Estimates for ideal, clean interfaces

When YP(100) [Fm-3m] deposited on Ru₂B₃(10-12) [P6₃/mmc] is calculated with estimated r²SCAN+rVV10, the work of separation is 2.24 J/m².
When ScB₁₂(111) [Fm-3m] deposited on TiIr₃(100) [Pm-3m] is calculated with estimated r²SCAN+rVV10, the work of separation is 6.16 J/m².
When Pm-3m YPt3(100) on P6/mmm VB2(10-12) is calculated with estimated r²SCAN+rVV10, the work of separation is 4.89 J/m².
When Im-3m Ta(100) on P-3m1 SiTe2(01-11) is calculated with estimated r²SCAN+rVV10, the work of separation is 3.68 J/m².
When Co₂AlSi₂(11-20) [P-3m1] deposited on ZrN(100) [Fm-3m] is calculated with estimated r²SCAN+rVV10, the work of separation is 2.29 J/m².
When Fm-3m Co2FeAl(111) on R3m InSe(0001) is calculated with estimated r²SCAN+rVV10 (remark: this method failed a lab check: work of separation), the work of separation is 1.53 J/m².
We ran estimated r²SCAN+rVV10 on TaMoN(001) [P4/nmm] deposited on PrMg(100) [Pm-3m] and found that its work of separation is 1.94 J/m².
When Au(110) [Fm-3m] deposited on LiTl(110) [Pm-3m] is calculated with estimated r²SCAN+rVV10, the work of separation is 2.07 J/m².
We ran estimated r²SCAN+rVV10 on F-43m ScNiSb(110) on P21/c SrBiO3(010) and found that its work of separation is 2.96 J/m².
When Fe₂B(101) [I4/mcm] deposited on GaN(10-10) [P6₃mc] is calculated with estimated r²SCAN+rVV10 (remark: this method failed a lab check: work of separation), the work of separation is 2.3 J/m².
We ran estimated r²SCAN+rVV10 on P63/mmc Re(0001) on Fm-3m NaBr(100) (remark: this method failed a lab check: work of separation) and found that its work of separation is 0.48 J/m².
We ran estimated r²SCAN+rVV10 on Pd(111) on top of orthorhombic perovskite-structured LaInO₃(100) (remark: this method failed a lab check: a work of adhesion's change between two substrates) and found that its work of separation is 1.63 J/m².